Values estimated by a neural network for materials that may not exist

crystal  space group  system  functional  remark  result
CsNS₂O₄F₂  P2₁/c  (001) slab, from the bulk band edges  ML-HSE06  -  ionization energy 8.76 eV
amorphous Ge₂₂Te₅₇Se₇S₁₄ (at.%)  -  -  ML-HSE06  a learned potential made the glass  predicted gap without tail states 1.47 eV
Ta2GeAsN  P21/m  -  ML-HSE06  -  predicted band gap 0.00 eV
CsTlHg₂S₄  I222  -  an ML model of an optimally tuned hybrid with spin-orbit coupling  -  predicted band gap 3.01 eV
Li4Zr3S8  P4132  -  ML-r2SCAN  -  bulk modulus 45.6 GPa
P6/mmm BaAg5(11-21) on I4/mmm Ba2HfS4(001)  -  -  ML-r2SCAN+rVV10  this method failed a lab check  work of separation 0.81 J/m²
amorphous Ge₂₈Si₁₇Sb₁₈Te₃₇ (at.%)  -  -  ML-r2SCAN+rVV10  a learned potential made the glass  Young's modulus 32.5 GPa
Pa2Ti2C3  C2/m  (101) surface  ML-RPBE  -  adsorption energy of OOH by RPBE 1.59 eV
Fe₂Pd₃  Cmcm  (001) slab  ML-r2SCAN  -  surface energy 1.64 J/m2
rhombohedral AlF₃(11-20)/trigonal Te(10-10)  -  -  ML-r2SCAN+rVV10 with HSE06 band edges  -  valence offset (film less substrate) -7.25 eV
Cd5SeS4  R3m  Pd on Cd's site  ML-HSE06  further charges may be stable  transition level above valence band (+1/0) 0.14 eV
amorphous (Al₂O₃)₀.₆(Y₂O₃)₀.₁₃₉(SiO₂)₀.₂₆₁  -  -  an ML model of a learned potential  -  density 3.24 g/cm³
Sr₃HgO  Pm-3m  -  ML-r2SCAN+rVV10  -  formation energy -1.42 eV/atom
Zn2MoO4(TeO3)  P21  Se on Te's site, in the growth that favours it most  ML-r2SCAN with HSE06 band edges  further charges may be stable  formation energy with Fermi level in mid gap 0.62 eV
PtSiP₃  Pnma  (100) slab  ML-r2SCAN  -  surface energy 0.86 J/m2
Na2Mn(CrO4)2  P21/c  -  ML-HSE06  -  electronic permittivity 3.52
ordered Sr₀.₆Ca₀.₄O  P4₂/n  -  ML-r2SCAN  -  hole mass 2.27 m_e
ZrCuCoNiGe₂  Pmn2₁  -  ML-r2SCAN  -  shear modulus 72 GPa
PtO₂N₂  R-3m  oxygen vacancy  ML-HSE06  further charges may be stable  transition level above valence band (0/-1) 2.30 eV
ReO₃ in contact with ZnS(110)  -  -  ML-r2SCAN  -  interface energy -0.05 J/m²
amorphous (SnO₂)₀.₃₉₃(MgO)₀.₃₃₇(Ga₂O₃)₀.₁₂₄(SiO₂)₀.₁₄₆  -  -  ML-r2SCAN  a learned potential made the glass  static dielectric constant 11.4
Pt alloyed with Co (T = 550 K)  -  -  ML-r2SCAN  -  free energy of segregation to grain boundaries 0.04 eV
ScCuZn  Pnma  -  ML-r2SCAN  -  plasma frequency 3.97 eV
AuTi/a-HfO₂, with 7 interfacial O atoms per nm²  -  -  ML-r2SCAN  a learned potential made the glass; this method failed a lab check  effective work function 4.11 eV
Mn3B4Mo9Se8  Pmm2  (010) surface  ML-r2SCAN  -  surface energy 0.08 J/m2
monolayer TiS3 on Cr(110)  -  -  ML-r2SCAN+rVV10  -  unrelaxed work of separation 5.47 J/m²
TaRu6In5  Cmmm  -  ML-r2SCAN  -  shear modulus 93 GPa
WIr₃ in contact with AlGaN₂(10-10)  -  -  ML-r2SCAN with HSE06 band edges  this method failed a lab check  electron barrier 2.11 eV
Mg₄In₁₀Ga  I4/m  -  ML-r2SCAN  -  plasma frequency 5.86 eV
YAl₂CON  R-3m  (10-14) slab  ML-r2SCAN  -  ionization energy 3.49 eV
Zn₃Ni₈Sb₃AsS  P1  -  ML-r2SCAN  -  phonon-limited resistivity at 300 K 32.0 μΩ cm
Sr2CeThAs4  Imma  -  ML-r2SCAN+rVV10  -  shear modulus 40.2 GPa